Estimates, from a fitted model

ScAgCs2I6 (#225)'s ML-estimated elastic constant C12 is 11 GPa. Pb3MnTa2O9's ML-estimated elastic constant C12 is 58 GPa. NaPI6's ML-estimated elastic constant C12 is 10 GPa. C2I's ML-estimated elastic constant C12 is 9 GPa.